Output of a DFT surrogate

ML-r2SCAN with HSE06 band edges run on Cu2HgGeSeS3 (space group #8), substitutional Li impurity at the Hg site, in the growth that favours it most (remark: further charges may be stable) finished: formation energy with Fermi level in mid gap = 0.21 eV